Estimated by a model fitted to DFT

We ran ML-estimated r2SCAN meta-GGA on V_Si-mediated Mo_Si diffusion in 3C-CSi (F-43m) (doubly positive) and found that its migration barrier is 5.8 eV.

When a vanadium interstitial defect adjacent to calcium on the silicon site in low quartz (O2Si) is calculated with ML-predicted HSE06 hybrid DFT, the binding energy (positive if they attract) (Ca_Si(-1) + vanadium_i(+2) → Ca_Si–vanadium_i(+1)) is 3.92 eV.

When O on Si's site next to interstitial Si in HfSiO4 (I41/amd) is calculated with ML-HSE06 hybrid DFT, the binding energy (positive if they attract) (O_Si(-2) + Si_i(+2) → O_Si–Si_i(0)) is 7.11 eV.

We ran estimated r2SCAN meta-GGA on Mn_i diffusion in rutile O2Ti (P42/mnm) (doubly positive) and found that its migration barrier is 1.03 eV.

When phosphorus on the oxygen site adjacent to aluminum on the hafnium site (P_O–Al_Hf) in HfO2 (Pca21) is calculated with estimated HSE06 hybrid DFT (remark: shallow levels aren't counted), the transition level above valence band (+6/+4) is 1.44 eV.

When Ru migration by the vacancy mechanism in C (Fd-3m) (diamond-cubic, on C's site, paired with a vacancy of C, charge 0) is calculated with ML-predicted HSE06 hybrid DFT, the migration barrier is 8.17 eV.

When a hydrogen interstitial defect adjacent to zinc on the beryllium site (H_i–Zn_Be) in bromellite (BeO) is calculated with ML-estimated HSE06 hybrid DFT (remark: shallow levels aren't counted), the transition level above valence band (+2/+1) is 0.32 eV.

We ran estimated r2SCAN meta-GGA on Hf_i diffusion in garnet Al5O12Y3 (Ia-3d) (net charge +4) and found that its migration barrier is 1.8 eV.

We ran ML-estimated HSE06 hybrid DFT on yttrium on the gallium site adjacent to phosphorus on the gallium site (Y_Ga–P_Ga) in β-Ga2O3 (C2/m) and found that its binding energy (positive if they attract) (between neutral defects) is 0.36 eV.

When nitrogen on the oxygen site adjacent to lutetium on the zirconium site (N_O–Lu_Zr) in ordered Hf0.5Zr0.5O2 (Pc) (modeled as an ordered alloy) is calculated with surrogate HSE06 hybrid DFT (remark: shallow levels aren't counted), the transition level above valence band (0/-2) is 2.17 eV.

When zinc on the tungsten site adjacent to sodium on the tungsten site (Zn_W–Na_W) in 2H-Se2W is calculated with ML-HSE06 hybrid DFT, the binding energy (positive if they attract) (Na_W(-1) + Zn_W(-1) → Na_W–Zn_W(-2)) is 1.06 eV.

When Be on Al's site next to interstitial Cu in zinc-blende AlAs (F-43m) is calculated with estimated HSE06 hybrid DFT, the binding energy (positive if they attract) (Be_Al(-1) + Cu_i(+1) → Be_Al–Cu_i(0)) is 0.67 eV.

When a cobalt interstitial defect adjacent to a carbon interstitial defect (Co_i–C_i) in monoclinic O2Zr is calculated with ML-predicted HSE06 hybrid DFT, the binding energy (positive if they attract) (between neutral defects) is 1.55 eV.

We ran ML-estimated HSE06 hybrid DFT on tungsten on the zinc site adjacent to fluorine on the oxygen site (W_Zn–F_O) in GaInO4Zn (P2/m) (modeled as an ordered alloy) and found that its binding energy (positive if they attract) (F_O(+1) + W_Zn(+1) → F_O–W_Zn(+2)) is -0.31 eV.

We ran ML-estimated HSE06 hybrid DFT on carbon on the arsenic site adjacent to barium on the gallium site (C_As–Ba_Ga) in CuAu-type In0.5Ga0.5As (modeled as an ordered alloy) and found that its binding energy (positive if they attract) (Fermi level at mid-gap) is 0.64 eV.

When Ca on Mo's site next to Mg on Mo's site in 2H-MoS2 (P63/mmc) is calculated with ML-HSE06 hybrid DFT, the binding energy (positive if they attract) (between neutral defects) is 1.64 eV.

We ran estimated HSE06 hybrid DFT on a sulfur substitutional adjacent to a palladium substitutional (S_Si–Pd_Si) in Si and found that its binding energy (positive if they attract) (Fermi level at the conduction band's bottom) is 1.48 eV.

We ran surrogate HSE06 hybrid DFT on a nitrogen self-interstitial adjacent to fluorine on the nitrogen site (N_i–F_N) in GaN (remark: shallow levels aren't counted) and found that its transition level below conduction band (+1/-1) is 0.12 eV.

We ran estimated HSE06 hybrid DFT on Fe on Al's site next to interstitial O in wurtzite AlN (P63mc) and found that its binding energy (positive if they attract) (between neutral defects) is 0.3 eV.

We ran estimated HSE06 hybrid DFT on an iron interstitial defect adjacent to aluminum on the germanium site (Fe_i–Al_Ge) in rutile GeO2 (P42/mnm) and found that its binding energy (positive if they attract) (Al_Ge(-1) + Fe_i(+1) → Al_Ge–Fe_i(0)) is 0.63 eV.

When As on O's site next to Fe on Si's site in Si2N2O (Cmc21) is calculated with surrogate HSE06 hybrid DFT (remark: shallow levels aren't counted), the transition level above valence band (-1/-2) is 4.11 eV.

We ran estimated HSE06 hybrid DFT on a vanadium interstitial defect adjacent to silver on the cadmium site in CdTe and found that its binding energy (positive if they attract) (between neutral defects) is 1.79 eV.

We ran ML-estimated HSE06 hybrid DFT on Fe on In's site next to O on P's site in zinc-blende InP (F-43m) and found that its binding energy (positive if they attract) (Fermi level at mid-gap) is 0.78 eV.

When an oxygen self-interstitial adjacent to phosphorus on the aluminum site (O_i–P_Al) in sapphire (Al2O3) is calculated with ML-HSE06 hybrid DFT, the binding energy (positive if they attract) (P_Al(0) + O_i(-2) → P_Al–O_i(-2)) is 1.5 eV.